About these data: all values are estimated by a machine-learned model of the named method and are neither calculated nor measured. Some random noise has been added.

For the pairing energy (neutral pair from neutral constituents, positive means attraction) of the fluorine-iron pair (F_i–Fe_i) in fluorite CeO2, surrogate HSE06 yields 2.54 eV.
We consider the $\mathrm{Na_{Ge}}$–$\mathrm{Fe_{Ge}}$ center in Ge, for which the surrogate HSE06 binding energy E$_b$ (positive = bound) for neutral pair from neutral constituents is about 1.5 eV.
For a system consisting of Ag(111) in contact with Ti-ended Ti5Si3(0001) across an interface containing magnesium at an areal density of 6.3 nm^-2 (remark: not checked against measurements), the surrogate r²SCAN separation energy per unit area (after relaxation, impurity kept on the side that minimizes the energy) is 2.2 J/m².
For reference, the surrogate r2SCAN+rVV10 relaxed film-substrate work of separation for the Cu(001)-on-V2C(111) interface carrying 1.0e15 chlorine atoms per square centimetre (remark: this method has passed no lab check, and failed one on pairs that react) is 0.92 J/m².
The surrogate HSE06 prediction for the complex binding energy for neutral pair from neutral constituents (energy cost of separating the pair) of the Cu<sub>Zn</sub>–Sr<sub>Zn</sub> pair in zinc oxide (ZnO) is about 0.4 eV.
Property: relaxed film-substrate work of separation; system: Cu(001) on CaF2(111) with 3.9 boron atoms per square nanometre where the two meet (remark: not checked against measurements); surrogate r²SCAN value: 0.4 J/m².
Here the interfacial work of separation for the Mo(110)/BaO-ended BaTiO3(001) junction incorporating manganese at a coverage of 1/3 ML (remark: not checked against measurements) is given by surrogate r²SCAN as 1.4 J/m².
We report the surrogate HSE06 E_bind (neutral defects, positive if bound) for a C-for-N substitution adjacent to an interstitial Au atom in h-BN as 2.3 eV.
Next is the complex formed by a Zn dopant on a B site and an Ag interstitial in h-BN (P6_3/mmc, #194), where surrogate HSE06 puts the binding energy (positive if they attract) (between neutral defects) at about 5.54 eV.
Surrogate HSE06 puts the binding energy (energy cost of separating the pair) for neutral defects for In on Ge's site next to interstitial Al in diamond-cubic Ge (Fd-3m) at 1.1 eV.
Result for Co_i-Sc_i in 4H-SiC, surrogate HSE06 level, binding energy (positive if they attract) (between neutral defects): about 2.1 eV.
For a pair made of chromium in an interstitial position and ruthenium in an interstitial position (Cr(i)–Ru(i)) in zinc-blende Si0.5Ge0.5 (No. 216, an ordered alloy), the binding energy (positive if they attract) (between neutral defects) expected from surrogate HSE06 is 0.9 eV.
The binding energy Eb for neutral pair from neutral constituents (positive means attraction) for interstitial Ti next to interstitial W in α-Al2O3 (R-3c), according to surrogate HSE06, is 0.9 eV.
With surrogate r²SCAN, the minimum segregation energy (interface minus semiconductor interior, at the most favourable site) for an interface between Cd and Si(110) containing one nitrogen atom in place of a host Si atom (remark: an idealized interface) is -2.4 eV.
The surrogate r2SCAN+rVV10 result for the relaxed work of separation (impurity left on the energetically preferred surface) of a film of Pb(111) on MgO(110) with 5.4 atoms/nm² of boron at the interface (remark: this method failed a lab check: a work of adhesion's change between two substrates) is 1.08 J/m².
In the case of a single oxygen interstitial at the Pt3In (relaxed from COD 9009698)/Si(110) interface (remark: an idealized interface), the segregation energy (best interface site versus semiconductor bulk, negative values favour pile-up) from surrogate r²SCAN is -0.1 eV.
Surrogate HSE06 | carbon on the oxygen site neighboring the oxygen self-interstitial in o-HfO2 (Pca2_1, No. 29) | association energy (neutral pair from neutral constituents, positive if bound) | 3.4 eV
